Surrogate-model predictions for known or invented materials

TcAg2Bi3S4Cl7 [Fm-3m] / ML-r2SCAN meta-GGA / bulk modulus 45.0 GPa
Ra(110) [Im-3m] on an In2O3(110) [Ia-3] substrate / ML-r2SCAN+rVV10 with HSE06 band edges (remark: this method failed a lab check) / electron barrier -0.55 eV
orthorhombic intermetallic Zr20MnBi11 [No. 38] / ML-DFT (PBEsol) / energy of formation -0.40 eV/atom
InAs/In0.25Al0.75P0.4375Sb0.5625 interface, pseudomorphic on Zn0.575Cd0.425Se(001) / ML-HSE06+SOC (remark: this method failed a lab check) / electron barrier from the first layer into the second 0.99 eV